Surrogate-model predictions for materials that may not exist.

* Co2CdRhGa3Ge2 (Amm2): ML-DFT (r2SCAN) ħω_p (max) 3.7 eV
* AmVNiP2 (americium vanadium nickel phosphide) (I-4m2, no. 119): ML-DFT (r2SCAN) ħω_p (max) 2.1 eV
* Ca3PtIn3Sn2 (P-62m): ML-DFT (r2SCAN) ħω_p (max) 3.5 eV
* CrTiPd4 intermetallic (C2/m, no. 12): ML-DFT (r2SCAN) ħω_p (max) 3.6 eV